The numbers that follow are not calculations or measurements: all are machine-learned estimates of what the specified method would give. Some random noise has been added.

Modelling the Cu(001)/B-terminated TiB2(0001) (aluminium diboride type) interface with 1.1e15 Zr atoms per square centimetre (remark: this method has passed no lab check, and failed one on pairs that react) with ML-estimated r²SCAN+rVV10, one finds that the relaxed separation work is 4.33 J m-2.
For Re on Si's site next to Ta on Ge's site in zinc-blende SiGe (F-43m, an ordered alloy), the binding energy of the complex for neutral defects (positive if bound) expected from ML-estimated HSE is 2.5 eV.
In the ML-estimated r²SCAN description of interstitial Cl at the Ge(001) face beneath a layer of Yb3Si5 (AlB2 type with ordered vacancies) (remark: an idealized interface), the minimum segregation energy (interface minus semiconductor interior, at the most favourable site) is -3.76 eV.
The interfacial segregation energy for an interface between Re (hcp) and Si(111) containing an extra Zr atom between lattice sites (remark: an idealized interface), according to ML-estimated r²SCAN, is -1.0 eV.
The minimum segregation energy (interface minus semiconductor interior, at the most favourable site) for one Fe atom in an interstitial position at the interface between ErBi (relaxed from COD 1539423) and Si(111) (remark: an idealized interface), according to ML-estimated r²SCAN, is -1.2 eV.
In the case of single-layer MoSe2 containing F at a site normally held by Se and the Si_Mo substitutional defect as nearest neighbours (remark: all defects neutral), the pairwise binding energy from ML-estimated HSE is 2.11 eV.
Using ML-estimated HSE, we find that the E_bind for neutral pair from neutral constituents (> 0 is attractive) for a Ca–Mn defect pair (Ca_Si–Mn_Si) in silicon (Si) is 2.0 eV.
The ML-estimated HSE binding energy for neutral defects (energy released on pairing) for the copper–lithium complex (Cu_i–Li_i) in 2H-MoS2 (P6_3/mmc) is 0.5 eV.
Question: For the Rh(111)/Li3PO4(110) (lithiophosphate type) boundary decorated with B at a coverage of 0.17 ML (remark: not checked against measurements), what is the work of separation in ML-estimated r²SCAN? Answer: about 0.5 J m-2.
Note on substitutional Zn at the interface of Ge(110) with an overlayer of LaGe (remark: an idealized interface): dopant segregation energy (best interface site relative to the semiconductor interior, negative if the interface is preferred) with ML-estimated r²SCAN is -1.0 eV.
Question: For the gold-chlorine pair (Au_Si–Cl_Si) in Si, what is the E_bind for neutral defects (energy cost of separating the pair) in ML-estimated HSE? Answer: about 2.1 eV.
We consider a Na interstitial defect paired with Hf at the Al position in AlAs (aluminium arsenide), for which the ML-estimated HSE E_bind (positive if bound) for neutral pair from neutral constituents is 0.6 eV.
